A fitted model's guesses for possibly hypothetical materials:

ML-r²SCAN+D3 run on a-Si₀.₀₂As₀.₀₃Sb₀.₀₂Te₀.₉₃ (remark: a learned potential made the glass) finished: estimated gap without tail states = 0.85 eV
ML-r²SCAN+D3 run on a-Ge₀.₀₆As₀.₃Se₀.₄S₀.₂₄ (remark: a learned potential made the glass) finished: estimated gap without tail states = 1.88 eV
ML-DFT (r2SCAN) run on amorphous Y69Se31 oxynitride with 26% N (remark: a learned potential made the glass) finished: estimated gap with tail states = 2.76 eV
ML-hybrid DFT (HSE06) run on a-Si₀.₁Sb₀.₁₅S₀.₇₅ (remark: a learned potential made the glass) finished: estimated gap without tail states = 2.49 eV
ML-r²SCAN+D3 run on a-Ga₀.₂₃Ge₀.₀₅Te₀.₁₈Se₀.₅₄ (remark: a learned potential made the glass) finished: estimated gap without tail states = 1.31 eV
ML-hybrid DFT (HSE06) run on a-Ge₀.₂Sb₀.₂₉S₀.₅₁ (remark: a learned potential made the glass) finished: estimated gap without tail states = 2.01 eV
ML-DFT (r2SCAN) run on a-Y₀.₄₁Sc₀.₃₂Al₀.₂₇O₁.₅ (remark: a learned potential made the glass) finished: estimated gap with tail states = 4.14 eV
ML-hybrid DFT (HSE06) run on melt-quenched amorphous 79SiO₂–15MgO–6TiO₂ (mol%) (remark: a learned potential made the glass) finished: estimated gap with tail states = 4.63 eV
ML-DFT (r2SCAN) run on amorphous Si62Y26Ti6Sr6 oxide (remark: a learned potential made the glass) finished: estimated gap with tail states = 3.62 eV
ML-hybrid DFT (HSE06) run on a-Ge₀.₁₈Sb₀.₀₉Te₀.₇₃ (remark: a learned potential made the glass) finished: estimated gap without tail states = 1.20 eV
ML-hybrid DFT (HSE06) run on a-Ge₀.₁₇Te₀.₂₆Se₀.₅₇ (remark: a learned potential made the glass) finished: estimated gap without tail states = 1.87 eV
ML-DFT (r2SCAN) run on a-SiSrTaOxNy (Si:Sr:Ta = 56:33:11, O:N = 88:12) (remark: a learned potential made the glass) finished: estimated gap with tail states = 3.49 eV
ML-r²SCAN+D3 run on a-Te₀.₇₈S₀.₂₂ (remark: a learned potential made the glass) finished: estimated gap without tail states = 0.89 eV
ML-DFT (r2SCAN) run on melt-quenched amorphous 85MgO–15SrO (mol%) (remark: a learned potential made the glass) finished: estimated gap with tail states = 3.28 eV
ML-r²SCAN+D3 run on a-Ge₀.₀₅As₀.₂₅Sb₀.₀₅Se₀.₆₅ (remark: a learned potential made the glass) finished: estimated gap without tail states = 1.68 eV
ML-r²SCAN+D3 run on amorphous Si12Te56Se32 (remark: a learned potential made the glass) finished: estimated gap without tail states = 1.16 eV